These calculated values have been blurred a little, so none is exact

Compound & Symmetry & System & Theory & Remark & Result \\
\hline
HfZrO4 & Pc & C_O-N_O complex, an ordered alloy & approximate HSE06 & a level of C_O–N_O may be missing & binding energy (positive if they attract) (C_O(+1) + N_O(-1) → C_O–N_O(0)) 1.83 eV \\
m-HfO2 & - & 1NN complex of substitutional W on the Hf site with a single S atom replacing O & approximate HSE06 & a level of S_O–W_Hf may be missing & binding energy (positive if they attract) (S_O(0) + W_Hf(-1) → S_O–W_Hf(-1)) 1.62 eV \\
rock-salt MgO & - & nearest-neighbour pair of one H atom in an interstitial position and a vacancy on the Mg sublattice & approximate HSE06 & - & fixed-charge binding energy for v_Mg(-2) + H_i(-1) → v_Mg–H_i(-3) -0.56 eV \\
wurtzite GaN & P63mc & substitutional Li on the Ga sublattice beside Fe in place of one Ga atom & approximate HSE06 & - & binding energy (positive if they attract) (Fe_Ga(0) + Li_Ga(+1) → Fe_Ga–Li_Ga(+1)) 0.57 eV \\
InGaZnO4 & P2/m & vacant Ga site as a nearest neighbour of substitutional Sn on the Ga site, an ordered alloy & approximate HSE06 & v_Ga can rearrange into a lower defect & binding energy when E_F lies at the conduction band's bottom 1.34 eV \\
cuprite Cu2O & - & N replacing an O atom beside Cl replacing an O atom & approximate HSE06 & Cl_O–N_O can rearrange into a lower defect & binding energy (positive if they attract) (Cl_O(+1) + N_O(-1) → Cl_O–N_O(0)) 0.86 eV \\
wurtzite BeO & - & nearest-neighbor pair of a V_Be vacancy and substitutional F on the O sublattice & approximate HSE06 & - & neutral-state association energy 8.41 eV \\
α-quartz SiO2 & - & single C atom replacing O adjacent to C occupying one O site & approximate HSE06 & C_O–C_O(-4) may not be converged & energy lowering upon pairing, C_O(-2) + C_O(-2) → C_O–C_O(-4) -1.97 eV \\